According to ML-DFT-r2SCAN, C₄H₂O₄Pb in P2₁/c, monoclinic (at 300 K) has a Cv-weighted anharmonic phonon linewidth as % of frequency of 6.33.